Learned estimates of DFT results for known or invented materials (not calculations):

AlxGa1−xN (x = 0.1875)/In0.1875Al0.125Ga0.6875N heterostructure grown on GaN(0001) by ML-HSE06 with spin–orbit coupling (remark: this method failed a lab check) → valence band discontinuity ΔE_v (positive if higher in Al0.1875Ga0.8125N) -0.3 eV
In0.4375Al0.3125Ga0.25P/ZnSe on In0.625Al0.375As(001) by ML-HSE06 with spin–orbit coupling (remark: this method failed a lab check) → valence band discontinuity ΔE_v (positive if higher in In0.4375Al0.3125Ga0.25P) 0.3 eV
Si0.0625Ge0.84375Sn0.09375/ZnSe heterostructure grown on GaAs(110) by ML-HSE06 with spin–orbit coupling (remark: this method failed a lab check) → valence band discontinuity ΔE_v (positive if higher in Si0.0625Ge0.84375Sn0.09375) 1.7 eV
In0.1875Ga0.8125As0.5625P0.4375/Zn0.375Cd0.625Se0.9375Te0.0625 heterostructure grown on GaAs(001) by ML-HSE06 with spin–orbit coupling (remark: this method failed a lab check) → valence band discontinuity ΔE_v (positive if higher in In0.1875Ga0.8125As0.5625P0.4375) 0.4 eV
ZnxCd1−xSe (x = 0.3125)/In0.1875Ga0.8125As0.375Sb0.625 heterostructure grown on InP(001) by ML-HSE06 with spin–orbit coupling (remark: this method failed a lab check) → valence band discontinuity ΔE_v (positive if higher in Zn0.3125Cd0.6875Se) -1.4 eV
In0.5Ga0.5As0.9375P0.0625/Zn0.125Mg0.875S0.125Se0.875 heterostructure grown on InP(001) by ML-HSE06 with spin–orbit coupling (remark: this method failed a lab check) → valence band discontinuity ΔE_v (positive if higher in In0.5Ga0.5As0.9375P0.0625) 1.7 eV
AlAs1−xSbx (x = 0.4375)/ZnS1−xTex (x = 0.625) heterostructure grown on InP(001) by ML-HSE06 with spin–orbit coupling (remark: this method failed a lab check) → valence band discontinuity ΔE_v (positive if higher in AlAs0.5625Sb0.4375) 0.3 eV
AlxGa1−xSb (x = 0.75)/AlSb heterostructure grown on Hg0.625Mg0.375Te(001) by ML-HSE06 with spin–orbit coupling (remark: this method failed a lab check) → valence band discontinuity ΔE_v (positive if higher in Al0.75Ga0.25Sb) 0.1 eV
In0.5625Ga0.4375As0.3125Sb0.6875/Al0.5Ga0.5As0.5625Sb0.4375 heterostructure grown on GaSb(110) by ML-HSE06 with spin–orbit coupling (remark: this method failed a lab check) → valence band discontinuity ΔE_v (positive if higher in In0.5625Ga0.4375As0.3125Sb0.6875) 0.3 eV
InAs/In0.1875Al0.0625Ga0.75Sb on InAs(001) by ML-HSE06 with spin–orbit coupling (remark: this method failed a lab check) → valence band discontinuity ΔE_v (positive if higher in InAs) -0.7 eV
Si0.09375Ge0.90625/GaAs0.75Sb0.25 on GaAs(001) by ML-HSE06 with spin–orbit coupling (remark: this method failed a lab check) → valence band discontinuity ΔE_v (positive if higher in Si0.09375Ge0.90625) 0.1 eV
In0.9375Al0.0625As/In0.1875Ga0.8125P0.125Sb0.875 on GaSb(001) by ML-HSE06 with spin–orbit coupling (remark: this method failed a lab check) → valence band discontinuity ΔE_v (positive if higher in In0.9375Al0.0625As) -0.5 eV
Hg0.625Zn0.375Te/GaAs on CdTe(001) by ML-HSE06 with spin–orbit coupling (remark: this method failed a lab check) → valence band discontinuity ΔE_v (positive if higher in Hg0.625Zn0.375Te) -0.3 eV
In0.1875Al0.3125Ga0.5As/In0.125Al0.75Ga0.125As0.5Sb0.5 heterostructure grown on GaAs(110) by ML-HSE06 with spin–orbit coupling (remark: this method failed a lab check) → valence band discontinuity ΔE_v (positive if higher in In0.1875Al0.3125Ga0.5As) -0.5 eV
InxAl1−xSb (x = 0.1875)/InAs1−xPx (x = 0.1875) heterostructure grown on GaSb(001) by ML-HSE06 with spin–orbit coupling (remark: this method failed a lab check) → valence band discontinuity ΔE_v (positive if higher in In0.1875Al0.8125Sb) 0.4 eV
In0.4375Ga0.5625As/Ge0.96875Sn0.03125 on Zn0.25Cd0.75Se(001) by ML-HSE06 with spin–orbit coupling (remark: this method failed a lab check) → valence band discontinuity ΔE_v (positive if higher in In0.4375Ga0.5625As) -0.6 eV
In0.3125Ga0.6875As/Al0.375Ga0.625As on GaAs(001) by ML-HSE06 with spin–orbit coupling (remark: this method failed a lab check) → valence band discontinuity ΔE_v (positive if higher in In0.3125Ga0.6875As) 0.3 eV
CdTe/Hg0.5Mg0.5S0.25Te0.75 heterostructure grown on CdTe(110) by ML-HSE06 with spin–orbit coupling (remark: this method failed a lab check) → valence band discontinuity ΔE_v (positive if higher in CdTe) 0.1 eV
InxGa1−xAs (x = 0.125)/InxAl1−xAs (x = 0.125) heterostructure grown on GaP(110) by ML-HSE06 with spin–orbit coupling (remark: this method failed a lab check) → valence band discontinuity ΔE_v (positive if higher in In0.125Ga0.875As) 0.5 eV
MgS1−xTex (x = 0.5625)/InxAl1−xSb (x = 0.25) heterostructure grown on InP(110) by ML-HSE06 with spin–orbit coupling (remark: this method failed a lab check) → valence band discontinuity ΔE_v (positive if higher in MgS0.4375Te0.5625) -1.7 eV
Si1−xGex (x = 0.5)/Si1−xGex (x = 0.59375) heterostructure grown on Ge(110) by ML-HSE06 with spin–orbit coupling (remark: this method failed a lab check) → valence band discontinuity ΔE_v (positive if higher in Si0.5Ge0.5) -0.1 eV
GaAs1−xSbx (x = 0.0625)/Al0.5Ga0.5As0.375Sb0.625 heterostructure grown on In0.5Al0.5P(001) by ML-HSE06 with spin–orbit coupling (remark: this method failed a lab check) → valence band discontinuity ΔE_v (positive if higher in GaAs0.9375Sb0.0625) -0.5 eV
In0.875Al0.125As0.1875P0.8125/In0.1875Al0.8125As0.625Sb0.375 on GaSb(001) by ML-HSE06 with spin–orbit coupling (remark: this method failed a lab check) → valence band discontinuity ΔE_v (positive if higher in In0.875Al0.125As0.1875P0.8125) -0.3 eV
InP/In0.375Ga0.625As0.3125P0.6875 heterostructure grown on GaAs(001) by ML-HSE06 with spin–orbit coupling (remark: this method failed a lab check) → valence band discontinuity ΔE_v (positive if higher in InP) 0.0 eV